These calculated values have been blurred a little, so none is exact

h-BN [P63/mmc], single Si atom replacing B as a nearest neighbour of a single C atom replacing B; approximate HSE06; transition level below conduction band (+2/+1) 2.69 eV
bixbyite In2O3 [Ia-3], nearest-neighbor pair of a V_O vacancy and a Sn_In substitution; approximate HSE06; ε(+3/+1) measured down from the conduction band edge 0.63 eV
o-HfO2 [Pca21], complex of substitutional Mg on the Hf sublattice and Y substituting for Hf; approximate HSE06; -1/-3 thermodynamic level below the CBM 4.43 eV
Hf0.5Zr0.5O2 in hafnia's polar orthorhombic form, with Hf and Zr in alternate (001) planes, Sc substituting for Hf adjacent to one Sc atom in place of a host Hf atom; approximate HSE06 (remark: the host may rearrange around Sc_Hf–Sc_Hf(+1)); E_C − ε(+1/0) 5.08 eV
wurtzite ZnO, H interstitial and N occupying one O site on neighbouring sites; approximate HSE06; E_C − ε(+1/0) 2.11 eV
wurtzite GaN, substitutional iron on the gallium sublattice beside an As_N substitution; approximate HSE06; CBM-referenced depth of ε(0/-1) 0.7 eV
monoclinic ZrO2, complex of a Ge_Zr substitution and substitutional Ti on the Zr sublattice; approximate HSE06; CBM-referenced depth of ε(+1/0) 4.43 eV
α-Al2O3, C_O-H_i pair; approximate HSE06; CBM-referenced depth of ε(0/-1) 4.07 eV
Si2N2O [Cmc21], Al on Si's site next to N on O's site; approximate HSE06; 0/-1 thermodynamic level below the CBM 5 eV